crystal & space group & method & result \\
\hline
monoclinic CaLu2ZrS6 & C2/m & ML-r2SCAN meta-GGA & ion-clamped dielectric constant (r²SCAN) 5.7 \\
triclinic Sr3Li9Cu5Te9As2Se4 & P-1 & ML-r2SCAN meta-GGA & ion-clamped dielectric constant (r²SCAN) 9 \\
monoclinic Sr2Co6S13 & C2/m & ML-HSE06 hybrid DFT & optical dielectric constant 10 \\
Ba3Ga2Ge4O14 & P321 & ML-HSE06 hybrid DFT & optical dielectric constant 3.2 \\
triclinic C6H10N18O2 & P-1 & ML-r2SCAN meta-GGA & optical dielectric constant 2.9 \\
trigonal BaPaNbO6 & P3 & ML-r2SCAN meta-GGA & ion-clamped dielectric constant (r²SCAN) 4.0 \\
cubic Mg2Bi2O5 & F-43c & ML-r2SCAN meta-GGA & ion-clamped dielectric constant (r²SCAN) 4.4 \\
monoclinic K9Ni2B3Rh2Se21 & P21/m & ML-r2SCAN meta-GGA & optical dielectric constant 6.1 \\
cubic LiTiPdIn & F-43m & ML-r2SCAN meta-GGA & ion-clamped dielectric constant (r²SCAN) 24 \\
GaCl2F & Pnna & ML-r²SCAN and r²SCAN+rVV10 & optical dielectric constant 2.6 \\
C9H7NO4 & Pmn21 & ML-r2SCAN meta-GGA & ion-clamped dielectric constant (r²SCAN) 2.9 \\
Ge2TcO6 & Pbcn & ML-r²SCAN+U and HSE06 & optical dielectric constant 4.9 \\
tetragonal AlSbO4 & I41md & ML-HSE06 hybrid DFT & optical dielectric constant 3.6 \\
monoclinic BaZn3O4 & P21/m & ML-HSE06 hybrid DFT & optical dielectric constant 3.7 \\
monoclinic ordered CaTe0.75S0.25 & P2/c & ML-HSE06 hybrid DFT & optical dielectric constant 5.5 \\
cubic YNiBi & F-43m & ML-HSE06 hybrid DFT & optical dielectric constant 18 \\
monoclinic ordered In0.125Al0.875N & Cm & ML-r²SCANh & optical dielectric constant 4.4 \\
KSnCl3 & P63/mmc & ML-HSE06 hybrid DFT & optical dielectric constant 3.3 \\
Na4MgGd(PO4)3 & R3c & ML-HSE06 hybrid DFT & optical dielectric constant 2.5 \\
cubic ZnPbAl4O8 & F-43m & ML-r²SCAN+U and HSE06 & optical dielectric constant 3.6 \\
tetragonal Sc2In2P2Se3O8 & P-42c & ML-r2SCAN meta-GGA & ion-clamped dielectric constant (r²SCAN) 4.7 \\
tetragonal ZnAl2S4 & I-42m & ML-r²SCAN+rVV10 and PBEsol+U & optical dielectric constant 5.0 \\
rhombohedral CaTh(CO3)2 & R-3 & ML-HSE06, on the structure from r²SCAN+U & optical dielectric constant 3.0 \\
monoclinic YCo3S6 & C2/m & ML-r²SCAN+U & optical dielectric constant 12 \\